Surrogate-model predictions

Task: estimate the estimated r²SCAN+rVV10 result for an Au(100) [Fm-3m]/Ti3AlC(100) [Pm-3m] stack.
Answer: work per unit area to separate the interface into two free surfaces 3.86 J/m^2

Task: estimate the estimated r²SCAN+rVV10 result for a LuPd(110) [Pm-3m]/Ni(111) [Fm-3m] stack.
Answer: work per unit area to separate the interface into two free surfaces 3.67 J/m^2